Values estimated by a neural network for possibly hypothetical materials (not calculations):

the SrxPb1−xTiO3 (x = 0.5)/CaHfxSn1−xO3 (x = 0.5) heterojunction on a (001) KTaO3 substrate was studied in an ML model of a dielectric-dependent hybrid + spin-orbit coupling (remark: this method failed a lab check), where its band offset CBM(CaHf0.5Sn0.5O3) − CBM(Sr0.5Pb0.5TiO3) equals 2.47 eV.

the LaGaO3/BaTiO3 heterojunction on a (001) KNbO3 substrate was studied in an ML model of a dielectric-dependent hybrid + spin-orbit coupling (remark: this method failed a lab check), where its band offset CBM(BaTiO3) − CBM(LaGaO3) equals -2.04 eV.

Within an ML model of a dielectric-dependent hybrid + spin-orbit coupling, the SrxPb1−xTiO3 (x = 0.5)/KNbO3 heterojunction on a (001) CaTiO3 substrate (remark: this method failed a lab check) is found to have a band offset CBM(KNbO3) − CBM(Sr0.5Pb0.5TiO3) of -0.72 eV.

Within an ML model of a dielectric-dependent hybrid + spin-orbit coupling, the PbTiO3/KNbO3 heterojunction on a (001) La0.5Bi0.5Al0.75Sc0.25O3 substrate (remark: this method failed a lab check) is found to have a band offset CBM(KNbO3) − CBM(PbTiO3) of -0.58 eV.

the β-AlGaO3/β-(AlxGa1−x)2O3 (x = 0.375) heterojunction on a (−201) β-Al0.5In0.25Ga1.25O3 substrate was studied in an ML model of a dielectric-dependent hybrid + spin-orbit coupling (remark: this method failed a lab check), where its band offset CBM(β-Al0.75Ga1.25O3) − CBM(β-AlGaO3) equals -0.25 eV.

Within an ML model of a dielectric-dependent hybrid + spin-orbit coupling, the BiAlO3/YAlxSc1−xO3 (x = 0.75) heterojunction on a (001) LaAlO3 substrate (remark: this method failed a lab check) is found to have a band offset CBM(YAl0.75Sc0.25O3) − CBM(BiAlO3) of 3.03 eV.

BaSnO3/BiScO3 on Ca0.5Pb0.5Hf0.25Sn0.75O3(001) was studied in an ML model of a dielectric-dependent hybrid + spin-orbit coupling (remark: this method failed a lab check), where its band offset CBM(BiScO3) − CBM(BaSnO3) equals 1.47 eV.

the KTaO3/SrSnO3 heterojunction on a (001) KNbO3 substrate was studied in an ML model of a dielectric-dependent hybrid + spin-orbit coupling (remark: this method failed a lab check), where its band offset CBM(SrSnO3) − CBM(KTaO3) equals 0.30 eV.

Ba0.5Pb0.5Ti0.75Ge0.25O3/CaSnO3 on AgSbO3(001) was studied in an ML model of a dielectric-dependent hybrid + spin-orbit coupling (remark: this method failed a lab check), where its band offset CBM(CaSnO3) − CBM(Ba0.5Pb0.5Ti0.75Ge0.25O3) equals 0.88 eV.

the Sr0.5Pb0.5Zr0.25Ge0.75O3/PbTiO3 heterojunction on a (001) SrZr0.75Sn0.25O3 substrate was studied in an ML model of a dielectric-dependent hybrid + spin-orbit coupling (remark: this method failed a lab check), where its band offset CBM(PbTiO3) − CBM(Sr0.5Pb0.5Zr0.25Ge0.75O3) equals -0.70 eV.

the β-Al0.25In0.25Ga1.5O3/β-(AlxGa1−x)2O3 (x = 0.625) heterojunction on a (−201) β-Al1.25In0.5Ga0.25O3 substrate was studied in an ML model of a dielectric-dependent hybrid + spin-orbit coupling (remark: this method failed a lab check), where its band offset CBM(β-Al1.25Ga0.75O3) − CBM(β-Al0.25In0.25Ga1.5O3) equals 0.86 eV.

Within an ML model of a dielectric-dependent hybrid + spin-orbit coupling, the AgNbO3/LaxBi1−xInO3 (x = 0.5) heterojunction on a (001) SrHf0.75Sn0.25O3 substrate (remark: this method failed a lab check) is found to have a band offset CBM(La0.5Bi0.5InO3) − CBM(AgNbO3) of 1.68 eV.

the CaxPb1−xHfO3 (x = 0.5)/K0.5Na0.5Ta0.25Nb0.75O3 heterojunction on a (001) CaZrO3 substrate was studied in an ML model of a dielectric-dependent hybrid + spin-orbit coupling (remark: this method failed a lab check), where its band offset CBM(K0.5Na0.5Ta0.25Nb0.75O3) − CBM(Ca0.5Pb0.5HfO3) equals -2.18 eV.

Within an ML model of a dielectric-dependent hybrid + spin-orbit coupling, the β-AlGaO3/β-Al0.5In0.25Ga1.25O3 heterojunction on a (−201) β-AlIn0.25Ga0.75O3 substrate (remark: this method failed a lab check) is found to have a band offset CBM(β-Al0.5In0.25Ga1.25O3) − CBM(β-AlGaO3) of -0.56 eV.

Within an ML model of a dielectric-dependent hybrid + spin-orbit coupling, AgNbO3/K0.5Ag0.5Nb0.75Sb0.25O3 on PbHf0.5Ti0.5O3(001) (remark: this method failed a lab check) is found to have a band offset CBM(K0.5Ag0.5Nb0.75Sb0.25O3) − CBM(AgNbO3) of 0.06 eV.

Within an ML model of a dielectric-dependent hybrid + spin-orbit coupling, the KTaO3/KTaxNb1−xO3 (x = 0.25) heterojunction on a (001) SrTiO3 substrate (remark: this method failed a lab check) is found to have a band offset CBM(KTa0.25Nb0.75O3) − CBM(KTaO3) of -0.61 eV.